Surrogate-model predictions

According to surrogate r2SCAN+rVV10, CuPd(110) bonded to ThO2(111) (remark: this method failed a lab check: a work of adhesion's change between two substrates) has an interface separation energy of 1.1 J m⁻².